Machine-learning estimates, not calculations

According to ML-predicted HSE06, Ba on the Al site neighboring Li on the Al site (Ba_Al–Li_Al) in corundum (aluminium oxide) has a pairing energy (neutral pair from neutral constituents, > 0 is attractive) of 2.49 eV.
According to ML-HSE06, Si on the O site neighboring interstitial Li (Si_O–Li_i) in monoclinic hafnium dioxide [#14] has a pairing energy (Fermi level in the middle of the gap, > 0 is attractive) of 0.4 eV.
At the surrogate HSE06 level, Bi on the C site neighboring N on the C site (Bi_C–N_C) in 4H-carborundum shows a pairing energy (Bi_C⁺¹ + N_C⁺¹ -> (Bi_C-N_C)⁺², > 0 is attractive) of -0.14 eV.
At the ML-HSE06 level, P on the O site neighboring Te on the O site (P_O–Te_O) in romarchite (tin(II) oxide) shows a pairing energy (neutral pair from neutral constituents, > 0 is attractive) of 0.48 eV.